Estimates, from a fitted model

# ML-estimated Debye temperature Θ_D [K]; ML-estimated energy of formation [eV/atom]
Au0.9Pd0.1 | 173, -0.04
Be3Al2Si6S18 | 392, -1.00
Ir0.18Nd0.72Sb0.84Se | 234, -1.32
P0.85As0.15 | 291, -0.03
InAsRh | 248, -0.46
BiRh3O5.9S0.1 | 375, -1.04
InGaTe3 | 174, -0.48
Si3Rh2Mo3 | 469, -0.57